Estimated by a model fitted to DFT

According to ML-estimated HSE06, Cd on Ga's site next to interstitial Cu in wurtzite GaN [P63mc] has an association energy for Cd_Ga^-1 + Cu_i^+2 -> (Cd_Ga-Cu_i)^+1 (energy cost of separating the pair) of 1.32 eV.
At the ML-estimated HSE06 level, the (Ca_B–Mg_B) defect complex in c-BN shows an association energy for EF at the CBM (energy cost of separating the pair) of -0.75 eV.
At the ML-predicted HSE06 level, the (Mg_Mo–N_S) defect complex in 2H-MoS2 shows an association energy for EF at midgap (energy cost of separating the pair) of 0.13 eV.
According to surrogate HSE06, the (Cd_Hf–In_Hf) defect complex in monoclinic HfO2 has an association energy for EF at midgap (energy cost of separating the pair) of -0.32 eV.
At the ML-estimated HSE06 level, Ga on As's site next to Nb on Ga's site in zinc-blende GaAs [F-43m] shows an association energy for neutral pair from neutral constituents (energy cost of separating the pair) of 1.87 eV.
According to ML-HSE06, the (Lu_In–Ta_In) defect complex in zinc-blende InP has an association energy for Lu_In^0 + Ta_In^+2 -> (Lu_In-Ta_In)^+2 (energy cost of separating the pair) of 0.02 eV.
At the ML-predicted HSE06 level, substitutional Al on the Zn site adjacent to a vanadium interstitial in zinc-blende ZnTe shows an association energy for Al_Zn^+1 + vanadium_i^+1 -> (Al_Zn-vanadium_i)^+2 (energy cost of separating the pair) of -0.18 eV.
At the ML-predicted HSE06 level, the (Pt_Si–Mn_i) defect complex in diamond cubic Si shows an association energy for Pt_Si^0 + Mn_i^+1 -> (Pt_Si-Mn_i)^+1 (energy cost of separating the pair) of 1.27 eV.
According to estimated HSE06, Ca on Al's site next to interstitial Ni in theta-Al2O3 [C2/m] has an association energy for Ca_Al^-1 + Ni_i^0 -> (Ca_Al-Ni_i)^-1 (energy cost of separating the pair) of 0.37 eV.
According to estimated HSE06, the (Ge_Ti–Sc_Ti) defect complex in tetragonal SrTiO3 has an association energy for neutral pair from neutral constituents (energy cost of separating the pair) of -0.14 eV.
At the ML-predicted HSE06 level, interstitial Cl next to interstitial vanadium (V, which isn't a vacancy) in wurtzite AlN [P63mc] shows an association energy for EF at the VBM (energy cost of separating the pair) of -1.12 eV.
At the ML-estimated HSE06 level, Fe on Zn's site next to Se on O's site in wurtzite ZnO [P63mc] shows an association energy for Fe_Zn^+1 + Se_O^+1 -> (Fe_Zn-Se_O)^+2 (energy cost of separating the pair) of 0.29 eV.
At the estimated HSE06 level, the (B_Zr–W_Zr) defect complex in monoclinic ZrO2 shows an association energy for B_Zr^0 + W_Zr^+2 -> (B_Zr-W_Zr)^+2 (energy cost of separating the pair) of 0.59 eV.
According to ML-predicted HSE06, the (P_Zn–Zr_Zn) defect complex in cubic ZnSe has an association energy for P_Zn^+1 + Zr_Zn^+2 -> (P_Zn-Zr_Zn)^+3 (energy cost of separating the pair) of -0.44 eV.
According to surrogate HSE06, the (N_i–O_i) defect complex in beta-Si3N4 has an association energy for N_i^-3 + O_i^-2 -> (N_i-O_i)^-5 (energy cost of separating the pair) of -1.48 eV.
At the ML-predicted HSE06 level, the (N_O–Mn_i) defect complex in rutile SnO2 [P4_2/mnm] shows an association energy for N_O^-1 + Mn_i^+1 -> (N_O-Mn_i)^0 (energy cost of separating the pair) of 1.25 eV.